Machine-learning estimates for real and hypothetical materials:

cubic Ag [Fm-3m, No. 225], Se at infinite dilution / ML-r²SCAN / ΔH_sol (elemental solute reference): 0.14 eV